Surrogate-model predictions

Crystal & Theory & Remark & Result \\
\hline
Rh(001)/V-ended VB$_{2}$(0001) interface & estimated r²SCAN+rVV10 & this method has passed no lab check, and failed one on pairs that react & interface separation energy 6.68 J m-2 \\
Bi$_{4}$Se$_{3}$(0001)/TiSi$_{2}$(001) [Fddd] & estimated r²SCAN+rVV10 & - & work of separation per unit area 0.77 J m-2 \\